Estimated by a model fitted to DFT

When ZrCoBi (110) with a MgPd (110) overlayer is calculated with estimated r²SCAN+rVV10 (remark: this method failed a lab check: work of separation), the W_sep is 2.5 J/m2.
When BaZnF4 (010) with a NiGe (001) overlayer is calculated with estimated r²SCAN+rVV10 (remark: this method failed a lab check: work of separation), the W_sep is 0.38 J/m2.
When AgSbF6 (110) with a HoRh (110) overlayer is calculated with estimated r²SCAN+rVV10 (remark: this method failed a lab check: work of separation), the W_sep is 3.77 J/m2.
When Pm-3n Mo3Ge(100) on P213 RuGe(100) is calculated with estimated r²SCAN+rVV10 (remark: this method failed a lab check: work of separation), the W_sep is 4.63 J/m2.
We ran estimated r²SCAN+rVV10 on Zr5Te4 (110) with a Mo2B (001) overlayer and found that its W_sep is 2.17 J/m2.
We ran estimated r²SCAN+rVV10 on the Ir (001)/HfSi2 (101) interface (remark: this method has passed no lab check, and failed one on pairs that react) and found that its W_sep is 5.13 J/m2.
We ran estimated r²SCAN+rVV10 on I4/mmm ZrH2(101) on P63/mmc Cr2AlC(10-10) and found that its W_sep is 1.78 J/m2.
When P-3m1 HfS2(0001) on I4/mmm BaO2(001) is calculated with estimated r²SCAN+rVV10, the W_sep is 0.37 J/m2.
We ran estimated r²SCAN+rVV10 on the Pt3Sn (111)/ε-TaN-type TaN (10−11) interface (remark: this method has passed no lab check, and failed one on pairs that react) and found that its W_sep is 3.05 J/m2.
We ran estimated r²SCAN+rVV10 on FeRh (100) with a TiC (100) overlayer and found that its W_sep is 4.52 J/m2.
When Fd-3m LiZn(100) on Fm-3m Pt(111) is calculated with estimated r²SCAN+rVV10, the W_sep is 3.54 J/m2.
We ran estimated r²SCAN+rVV10 on the Os (0001)/KCl (001) interface (remark: this method failed a lab check: a work of adhesion's change between two substrates) and found that its W_sep is 0.43 J/m2.